Approximate values from a learned model.

film of tetragonal Ba$_{4}$As$_{2}$O(001) on cubic Si(110) | ML-r²SCAN+rVV10 | interfacial dipole shift -2.41 eV
orthorhombic SrAlH$_{5}$ (No. 33) | ML-r2SCAN meta-GGA | total integrated IR intensity 14076 km/mol
Ca3Al4Zn5CuPt2 (Cmmm) | ML-r2SCAN meta-GGA | imaginary permittivity ε″ at 633 nm 12.6
tetragonal Ca$_{3}$P$_{2}$ (No. 122) | ML-r²SCAN+rVV10 | average elastic wave velocity v$_{m}$ 3.86 km s⁻¹